Estimated by a model fitted to DFT

Ni3Sn4(100)/VNi3(101) | estimated r²SCAN+rVV10 | W_sep 4.4 J/m2
Mo3Ge(100)/thorium monoselenide (100) | estimated r²SCAN+rVV10 | W_sep 2.3 J/m2
titanium monosilicide (001)/monoclinic bismuth vanadate (11-1) | estimated r²SCAN+rVV10 (remark: this method failed a lab check: work of separation) | W_sep 1.6 J/m2
P21/c SrBiO3(010) on Pm-3m CsBr(110) | estimated r²SCAN+rVV10 | W_sep 0.5 J/m2
Y5Ge3(10-10)/rubidium hydride (100) | estimated r²SCAN+rVV10 (remark: this method failed a lab check: work of separation) | W_sep 0.9 J/m2
lithium bromide (110)/beryllium fluoride (10-11) | estimated r²SCAN+rVV10 | W_sep 0.6 J/m2
Pm-3m Ba3SnO(110) on R-3m Ba2NF(10-14) | estimated r²SCAN+rVV10 (remark: this method failed a lab check: work of separation) | W_sep 0.5 J/m2
tungsten trioxide (001)/thulium oxyiodide (001) | estimated r²SCAN+rVV10 | W_sep 0.2 J/m2
Pm-3n Cr3Si(111) on Fm-3m BaS(100) | estimated r²SCAN+rVV10 (remark: this method failed a lab check: work of separation) | W_sep 1.4 J/m2
Fm-3m CrN(100) on Fdd2 Ba3P4(110) | estimated r²SCAN+rVV10 | W_sep 1 J/m2
RbLaS2(10-11)/aluminum fluoride (11-20) | estimated r²SCAN+rVV10 | W_sep 0.9 J/m2
vanadium phosphide (10-10)/VTc(111) | estimated r²SCAN+rVV10 | W_sep 4.2 J/m2
nickel subsulfide (10-11)/copper gallium diselenide (110) | estimated r²SCAN+rVV10 (remark: this method failed a lab check: work of separation) | W_sep 0.7 J/m2
Zr5Te4(100)/cobalt monosilicide (110) | estimated r²SCAN+rVV10 | W_sep 1.3 J/m2
ThGe(100)/Ti8C5(0001) | estimated r²SCAN+rVV10 | W_sep 3 J/m2
P4/mmm TiAl(110) on R-3m NaInSe2(10-14) | estimated r²SCAN+rVV10 (remark: this method failed a lab check: work of separation) | W_sep 1.6 J/m2
lithium(110)/MgAl2C2(10-11) | estimated r²SCAN+rVV10 (remark: this method failed a lab check: work of separation) | W_sep 1.4 J/m2
zirconium monogermanide (001)/lithium sulfide (111) | estimated r²SCAN+rVV10 (remark: this method failed a lab check: work of separation) | W_sep 1 J/m2
trinickel diselenide (10-11)/Mo3B2(110) | estimated r²SCAN+rVV10 | W_sep 2.9 J/m2
Fm-3m Cu(111) on I4/mmm Cs2HgO2(101) | estimated r²SCAN+rVV10 (remark: this method failed a lab check: work of separation) | W_sep 0.4 J/m2
NdGa2(10-11)/scandium digermanide (010) | estimated r²SCAN+rVV10 | W_sep 2.3 J/m2
YIr2(110)/disilicon dinitride oxide (110) | estimated r²SCAN+rVV10 (remark: this method failed a lab check: work of separation) | W_sep 2.4 J/m2
Sr(001) on N-ended TaN(0001) (tungsten carbide structure) | estimated r²SCAN+rVV10 (remark: this method has passed no lab check, and failed one on pairs that react) | W_sep 3.4 J/m2
Cmcm NbB(010) on Pm-3n Nb3Sn(100) | estimated r²SCAN+rVV10 | W_sep 4.3 J/m2